ML estimates for materials that may not exist (not calculations).

We ran ML-HSE06 on amorphous Sb₁₇Te₄₄Se₃₉ (remark: a learned potential made the glass) and found that its predicted gap without tail states is 1.3 eV. We ran ML-r2SCAN on paired Si-on-S and S-on-Si antisites in Nb₂SiS [P6₃/mmc] (charge: 0) and found that its energy to exchange two nearby atoms is 0.8 eV. We ran ML-r2SCAN+rVV10 on amorphous 44.6HfO₂·41.1SiO₂·11.4Nb₂O₅·2.9Ta₂O₅ (remark: a learned potential made the glass) and found that its density is 5.5 g/cm³. When Fe₃Ir₄Ge [R3̄m] is calculated with ML-r2SCAN, the bulk modulus is 253 GPa. We ran ML-r2SCAN on SnNb₂(CP₃O₁₂)(PO₄)₃ [R3] and found that its electronic permittivity is 3.1. We ran ML-r2SCAN+U, with HSE06's ε∞ on LuP3O9 [Cc] and found that its static dielectric constant is 5.5. We ran ML-r2SCAN+rVV10 on Se₄H₈AgClN₈ [P1̄] and found that its mean electron effective mass is 2.1 electron masses. We ran ML-r2SCAN+U on BiMn₂PaO₈ [I4̄m2] and found that its mean electron effective mass is 4 electron masses. We ran ML-r2SCAN+rVV10 on a learned potential's paths on V_S migration in MgCdS₂ [I4₁/amd] (ion charge: -2, path: the easiest) and found that its migration barrier is 1.2 eV. We ran ML-r2SCAN on YAg₂Ga [Cmcm] and found that its bulk modulus is 87 GPa. We ran ML-r2SCAN and r2SCAN+rVV10 on diarsenic pentaselenide [Fdd2] and found that its static dielectric constant is 8. We ran ML-HSE06 + spin-orbit coupling on the Al₀.₂₅Ga₀.₇₅Sb–In₀.₉₃₇₅Ga₀.₀₆₂₅As₀.₁₈₇₅P₀.₈₁₂₅ heterointerface, coherently strained to (001)-oriented InAs (remark: this method failed a lab check) and found that its hole barrier from the first layer into the second is 0.7 eV. When the (107) facet of Sr₃Li₅LaCd₂Sn₃ [I4/mmm] is calculated with ML-r2SCAN, the surface energy is 0.7 J/m². When RbZnAs [P6₃/mmc] is calculated with ML-r2SCAN, the electronic permittivity by r2SCAN is 8. When a crystalline MgVN₂ gate on a-HfO₂ is calculated with ML-r2SCAN (remark: a learned potential made the glass), the unrelaxed work of separation is 1.8 J/m². We ran ML-r2SCAN on V₂CrSn₄B₂O₁₅ [P1̄] and found that its electronic permittivity is 5.5. We ran ML-r2SCAN+rVV10 on NBrCl [P-1] and found that its hole mass is 1.9 m_e. We ran ML-r2SCAN+rVV10 on the RuB₂ (110)/Re (0001) interface (remark: this method failed a lab check) and found that its work of separation is 4.9 J/m². We ran ML-r2SCAN on Mn3Co on amorphous HfO2 (remark: a learned potential made the glass; this method failed a lab check) and found that its effective work function is 4.1 eV. When YInTe₃ [R3m] (temperature: 300) is calculated with ML-r2SCAN+rVV10, the mean lattice thermal conductivity with one isotope of each element at 300 K by the Boltzmann equation in r2SCAN is 4 W/(m K). When Mg₂Zn₅Hg₃Se₅S₅ [P1̄] is calculated with ML-r2SCAN, quasi-harmonic to first order, the mean linear thermal expansion at 300 K by r2SCAN is 6 10⁻⁶/K. When the Li₂O (111)/Tl (0001) interface is calculated with ML-r2SCAN+rVV10 with HSE06 band edges, the electron barrier is 4.7 eV. We ran ML-r2SCAN on the (031) facet of CaZr₁₅In₁₄Co₆PdAu [Amm2] and found that its surface energy is 1.5 J/m². When Nb₂NP [P6₃/mmc] is calculated with ML-r2SCAN (remark: without LO-TO splitting), the highest zone-center phonon frequency is 559 cm⁻¹. When Sc₃Si₅/GaN (0001) is calculated with ML-r2SCAN, the interface energy is -0.2 J/m². When the (110) facet of TiAgZnIn [P4mm] is calculated with ML-RPBE, the adsorption energy of C by RPBE is 1.9 eV. When NbIr/O-terminated diamond (001) is calculated with ML-r2SCAN with HSE06 band edges (remark: this method failed a lab check), the electron barrier is 3.4 eV. When Ti2Si2Bi2O11 [I-4] is calculated with ML-r2SCANh, the predicted band gap is 4.2 eV. When the (102) surface of ZrTaCO3 [Pmmm] is calculated with ML-r2SCAN, the surface energy is 1.0 J/m². We ran ML-r2SCAN+D3 on amorphous Ga₂₆As₃₃Se₃₀S₁₁ (remark: a learned potential made the glass) and found that its predicted gap without tail states is 1.7 eV. When orthorhombic FeAl₃Si₂ (001) on a β-KBiS₂ (101̄4) substrate is calculated with ML-r2SCAN+rVV10 (remark: this method failed a lab check), the work of separation is 1.5 J/m². When the AlN (101̄0)/Ag (111) interface is calculated with ML-r2SCAN+rVV10 with HSE06 band edges, the electron barrier is 3.2 eV.